# Neural-network predictions for known or invented materials

[ML-r2SCAN+rVV10 with HSE06 band edges] I4/mmm XeF2(110) grown on I4/mmm Ba3In2O6(001): valence band offset Ev(XeF2) − Ev(Ba3In2O6) = -2.27 eV
[ML-r2SCAN+rVV10 with HSE06 band edges] P4/mmm K2PdCl4(100) grown on P21/c HfO2(10-1): valence band offset Ev(K2PdCl4) − Ev(HfO2) = 0.26 eV
[ML-r2SCAN+rVV10 with HSE06 band edges] Fm-3m Na2S(111) grown on Ia-3 Dy2O3(110) (remark: 4f levels left out): valence band offset Ev(Na2S) − Ev(Dy2O3) = 0.84 eV
[ML-r2SCAN+rVV10 with HSE06 band edges] Fd-3m ZnGa2O4(110) grown on Fd-3m Ge(111): valence band offset Ev(ZnGa2O4) − Ev(Ge) = -3.55 eV
[ML-r2SCAN+rVV10 with HSE06 band edges] Pnma BaI2(100) grown on Fd-3m Si(110), fit 2: valence band offset Ev(BaI2) − Ev(Si) = -1.91 eV
[ML-r2SCAN+rVV10 with HSE06 band edges] R-3c TeO3(11-20) grown on P63/mmc SrAgP(10-14), fit 2: valence band offset Ev(TeO3) − Ev(SrAgP) = -3.40 eV
[ML-r2SCAN+rVV10 with HSE06 band edges] Fd-3m Ca2Ta2O7(100) on P4mm PbTiO3(100): valence band offset Ev(Ca2Ta2O7) − Ev(PbTiO3) = 0.47 eV
[ML-r2SCAN+rVV10 with HSE06 band edges] R-3 ZnSnF6(01-12) grown on P63/mmc MoTe2(0001): valence band offset Ev(ZnSnF6) − Ev(MoTe2) = -5.90 eV
[ML-r2SCAN+rVV10 with HSE06 band edges] R3m MoS2(0001) grown on P63mc GaN(10-10): valence band offset Ev(MoS2) − Ev(GaN) = 0.71 eV
[ML-r2SCAN+rVV10 with HSE06 band edges] P63/mmc WSe2(0001) grown on Pna21 CdP2(110): valence band offset Ev(WSe2) − Ev(CdP2) = -0.27 eV
[ML-r2SCAN+rVV10 with HSE06 band edges] P42/nmc Zn3P2(001) on Pm-3m Na3OCl(100): valence band offset Ev(Zn3P2) − Ev(Na3OCl) = 2.74 eV
[ML-r2SCAN+rVV10 with HSE06 band edges] Fm-3m Li2O(111) grown on Pm-3m KMnF3(100): valence band offset Ev(Li2O) − Ev(KMnF3) = 0.08 eV
[ML-r2SCAN+rVV10 with HSE06 band edges] R-3m CaCN2(01-12) grown on P63mc AlN(10-10), fit 2: valence band offset Ev(CaCN2) − Ev(AlN) = 0.14 eV
[ML-r2SCAN+rVV10 with HSE06 band edges] Pca21 HfO2(100) on P2/c NiWO4(120), fit 2: valence band offset Ev(HfO2) − Ev(NiWO4) = -0.76 eV
[ML-r2SCAN+rVV10 with HSE06 band edges] Amm2 KNbO3(010) grown on I4/mmm Ca4Bi2O(001): valence band offset Ev(KNbO3) − Ev(Ca4Bi2O) = -4.01 eV
[ML-r2SCAN+rVV10 with HSE06 band edges] Fdd2 Au2O3(110) grown on F-43m ScAuSn(110): valence band offset Ev(Au2O3) − Ev(ScAuSn) = -1.48 eV